Estimated by a model fitted to DFT

* HfW$_{2}$(111)/NaCl(100) interface: ML-predicted r²SCAN+rVV10 (remark: this method failed a lab check: work of separation) work of separation 0.6 J m⁻²
* I4/mmm In(110) on Fm-3m CeO2(111): ML-predicted r²SCAN+rVV10 (remark: this method failed a lab check: work of separation) work of separation 0.9 J m⁻²
* P4132 Ta3Al2C(100) on Fm-3m RbCl(100): ML-predicted r²SCAN+rVV10 (remark: this method failed a lab check: work of separation) work of separation 0.6 J m⁻²
* YB$_{2}$(10-11)/Ti$_{2}$Se(110) interface: ML-predicted r²SCAN+rVV10 work of separation 2.9 J m⁻²
* Mo$_{3}$Si(110)/TiNiSn(110) interface: ML-predicted r²SCAN+rVV10 (remark: this method failed a lab check: work of separation) work of separation 3.7 J m⁻²
* Imm2 Cu2SnTe3(121) on Fm-3m ThSe(100): ML-predicted r²SCAN+rVV10 work of separation 1.1 J m⁻²
* Pb(001) on a NaF(001) substrate: ML-predicted r²SCAN+rVV10 (remark: this method failed a lab check: a work of adhesion's change between two substrates) work of separation 0.2 J m⁻²
* TiSi(110)/SiO$_{2}$(110) [I-42d] interface: ML-predicted r²SCAN+rVV10 (remark: this method failed a lab check: work of separation) work of separation 1.7 J m⁻²
* KSmS$_{2}$(0001)/Ba$_{2}$OTe(001) interface: ML-predicted r²SCAN+rVV10 work of separation 0.2 J m⁻²
* P6/mmm LaZn5(10-10) on Fm-3m YP(100): ML-predicted r²SCAN+rVV10 work of separation 1.5 J m⁻²
* Pm-3m BaNbO3(110) on P-62m Pd2Ge(10-10): ML-predicted r²SCAN+rVV10 work of separation 1.4 J m⁻²
* SrSn$_{2}$As$_{2}$(0001)/t-ZrO$_{2}$(101) interface: ML-predicted r²SCAN+rVV10 (remark: this method failed a lab check: work of separation) work of separation 0.4 J m⁻²